Calculated results with some random noise added

GaN (gallium(III) nitride), C$_{\mathrm{N}}$-As$_{\mathrm{N}}$ pair / approximate HSE06 hybrid DFT / (+3/+2) charge transition level above the VBM: 0.01 eV
zinc-blende GaAs in F-43m, As on Ga's site next to B on Ga's site / approximate HSE06 hybrid DFT / (+2/+1) charge transition level above the VBM: 0.22 eV
α-quartz silicon dioxide, O$_{\mathrm{i}}$-Hf$_{\mathrm{Si}}$ pair / approximate HSE06 hybrid DFT / (−1/−2) charge transition level above the VBM: 3.99 eV
wurtzite AlN in P63mc, Be on Al's site next to Ti on Al's site / approximate HSE06 hybrid DFT / (−1/−2) charge transition level above the VBM: 5.61 eV